Machine-learning estimates, not calculations

* ScAl₃(110) [Pm-3m] on Pt₂Si(112) [I4/mmm]: ML-estimated r2SCAN+rVV10 work of separation W_sep 3.4 J m-2
* Fm-3m Cu(111) on F-43m ZnTe(100): ML-estimated r2SCAN+rVV10 (remark: this method failed a lab check: work of separation) work of separation W_sep 1.18 J m-2
* TaO₂(100) [P4₂/mnm] on SrSn(010) [Cmcm]: ML-estimated r2SCAN+rVV10 work of separation W_sep 1.13 J m-2
* interface between Re(0001) and Ta-ended aluminium diboride-type TaB₂(0001): ML-estimated r2SCAN+rVV10 (remark: this method has passed no lab check, and failed one on pairs that react) work of separation W_sep 5.7 J m-2
* Pnma TiB(001) on P42/mnm CoGa3(001): ML-estimated r2SCAN+rVV10 work of separation W_sep 4.04 J m-2
* Ti₂O₃(11-20) [R-3c] on BaPd(010) [Cmcm]: ML-estimated r2SCAN+rVV10 work of separation W_sep 0.91 J m-2
* LiPb(01-12) [R-3m] on W₅Si₃(110) [I4/mcm]: ML-estimated r2SCAN+rVV10 work of separation W_sep 2.05 J m-2
* MoB₂(10-14) [R-3m] on CsN₃(110) [I4/mcm]: ML-estimated r2SCAN+rVV10 (remark: this method failed a lab check: work of separation) work of separation W_sep 0.36 J m-2